Predictions of a model fitted to DFT for possibly hypothetical materials:

At the ML-r2SCAN+rVV10 level, the rhodium selenide Rh₂Se [Cmcm] shows a free-carrier plasma frequency of 2.85 eV.
At the ML-r2SCAN+rVV10 level, La3Ti2Sn2SeN [I-4m2] shows a free-carrier plasma frequency of 1.67 eV.
At the ML-r²SCAN level, CrRh₄ZnGa₂ intermetallic [P4/mmm] shows a free-carrier plasma frequency of 2.37 eV.
According to ML-r²SCAN, YTa₉Mo₂W₂C₄ [P6₃/mmc] has a free-carrier plasma frequency of 2.79 eV.
According to ML-r²SCAN, Mg₆Rh₂Ag intermetallic [C2/m] has a free-carrier plasma frequency of 5.09 eV.
At the ML-r²SCAN level, the strontium magnesium silver germanide Sr₂MgAg₂Ge [Ibam] shows a free-carrier plasma frequency of 3.03 eV.
At the ML-r²SCAN level, LaVS2 [R-3m] shows a free-carrier plasma frequency of 2.46 eV.
At the ML-r²SCAN level, Ca₄ScZn₅ intermetallic [P4/mmm] shows a free-carrier plasma frequency of 4.89 eV.
According to ML-r2SCAN, from the Fermi surface, MgCu₃Sn intermetallic [Cmcm] has an average plasma frequency of 6.20 eV.
According to ML-r2SCAN+rVV10, La₂SbO [P4/nmm] has a free-carrier plasma frequency of 3.01 eV.
At the ML-r2SCAN, from the Fermi surface level, the scandium zirconium carbide ScZr₂C₃ [C2/m] shows an average plasma frequency of 5.05 eV.
According to ML-r²SCAN, Ni₂SiP [Pbcm] has a free-carrier plasma frequency of 5.09 eV.